Learned estimates of DFT results.

orthorhombic Ca3Ga3Ag2Rh6 [Pmmm] was studied in ML-r2SCAN meta-GGA, where its imaginary dielectric function ε_2(633 nm) equals 17.9. rhombohedral Ru2AuSi4 [R-3m] was studied in ML-r2SCAN meta-GGA, where its imaginary dielectric function ε_2(633 nm) equals 11.8. orthorhombic Ru2Ga [Cmcm] was studied in ML-r2SCAN meta-GGA, where its imaginary dielectric function ε_2(633 nm) equals 37.9. Sr2Rh2Ru3 [C2/m] was studied in ML-r2SCAN meta-GGA, where its imaginary dielectric function ε_2(633 nm) equals 25.1. orthorhombic B3AsIr12N2 [Immm] was studied in ML-r2SCAN meta-GGA, where its imaginary dielectric function ε_2(633 nm) equals 25.1. Within ML-r2SCAN meta-GGA, tetragonal Lu2MgCo4Sn3 [P-4m2] is found to have an imaginary dielectric function ε_2(633 nm) of 17.2. Y4GeSbS2 [P2/m] was studied in ML-r2SCAN+rVV10, where its imaginary dielectric function ε_2(633 nm) equals 8.9. Within ML-r2SCAN meta-GGA, Cr2BiTeO6 [Fm-3m] is found to have an imaginary dielectric function ε_2(633 nm) of 2.9. Within ML-r2SCAN meta-GGA, Y2TaB6 [P6/mmm] is found to have an imaginary dielectric function ε_2(633 nm) of 15.0. Within ML-r2SCAN meta-GGA, orthorhombic Y3GaFeCu [Pnma] is found to have an imaginary dielectric function ε_2(633 nm) of 17.3. La3NiRh2In2Sn [Amm2] was studied in ML-r2SCAN meta-GGA, where its imaginary dielectric function ε_2(633 nm) equals 20.6. Within ML-r2SCAN meta-GGA, tetragonal N3RhCu4 [P4/mmm] is found to have an imaginary dielectric function ε_2(633 nm) of 12.1. tetragonal MgRhPt2B [P4/mmm] was studied in ML-r2SCAN meta-GGA, where its imaginary dielectric function ε_2(633 nm) equals 31.4. Within ML-r2SCAN+rVV10, orthorhombic YNbPd2Se5 [Amm2] is found to have an imaginary dielectric function ε_2(633 nm) of 9.9. Within ML-r2SCAN meta-GGA, orthorhombic Ti2Nb3Si3 [Ibam] is found to have an imaginary dielectric function ε_2(633 nm) of 23.9. Dy3Zr4Sc3Cu5Pt2 [Pca21] was studied in ML-r2SCAN meta-GGA, where its imaginary dielectric function ε_2(633 nm) equals 17.9.